Q: What does ML-r2SCAN give for Zr6NiAu17O36 (space group P1, no. 1)?
A: The formation energy from the elements is -1.18 eV/atom.

Task: estimate the ML-r2SCAN result for InCaIO6 (space group P-31c, no. 163).
Answer: formation energy from the elements -1.51 eV/atom

Task: estimate the ML-r2SCAN result for LaMn2Nb2VO9 (space group P4mm).
Answer: formation energy from the elements -2.75 eV/atom

Task: estimate the ML-r2SCAN+rVV10 result for ZrGaCsON2 (space group P3m1, no. 156).
Answer: formation energy from the elements -1.51 eV/atom